Output of a DFT surrogate for possibly hypothetical materials (not first-principles results):

Crystal, Space group, System, Theory, Remark, Result
SnSe (100) (Pnma)/tetragonal Pb₂ZrTiO₆ (110) [perovskite (100)] heterojunction, -, -, ML-r2SCAN+rVV10 with HSE06 band edges, -, VBO (SnSe relative to Pb₂ZrTiO₆) 1.75 eV
I6 In1 Na3 Rb2 (013), Pnna, -, an ML model of the study of adsorption in HSE06+D4 (starting from r2SCAN+rVV10's structures), -, ΔE_ads of H (HSE06-D4) 1.28 eV
Yb contact to β-Ga₂O₃ (001), -, -, ML-r2SCAN, -, interface energy per unit area -6.10 J m-2
F12 Li3 Nb3 O1 S2, P4/n, -, ML-r2SCAN, -, clamped-ion permittivity ε∞ computed with the r2SCAN functional 2.63
Ca7 Ge3 N2 O35 Ra1 Zr12, P1, -, ML-r2SCAN+U, -, static dielectric constant κ 22.6
amorphous titanium silicon oxide (Si/(Ti+Si) = 0.14), -, -, ML-r2SCAN+rVV10, a learned potential made the glass, formation energy relative to the pure elements -3.24 eV per atom
AgAuF4, I4/mcm, O on F's site, ML-HSE06, further charges may be stable, (+/0) level relative to the valence band maximum 0.02 eV
NaSbO3/Ba0.5Pb0.5SnO3 on BaSnO3(001), -, -, an ML model of a dielectric-dependent hybrid + SOC, this method failed a lab check, CBO (Ba₀.₅Pb₀.₅SnO₃ relative to NaSbO₃) 0.91 eV
amorphous silicon boron aluminum oxynitride (Si₀.₅₁B₀.₃₇Al₀.₁₂O₀.₅₈₇N₀.₇₇₈), -, -, ML-r2SCAN with HSE06's shift, a learned potential made the glass; this method failed a lab check, predicted E_Tauc 4.90 eV
amorphous ZnAlGaOx (Zn:Al:Ga = 83:11:6), -, -, ML-r2SCAN+rVV10, a learned potential made the glass, tensile modulus 92 GPa
Ba2 O7 Ta2, Cmcm, "neutral tantalum vacancy defect, Ta-rich", ML-r2SCAN, -, formation energy E_f 14.92 eV
sodium hexafluorophosphate, Fm3̄m, -, ML-GW (G0W0@r2SCAN), -, predicted electronic band gap 11.26 eV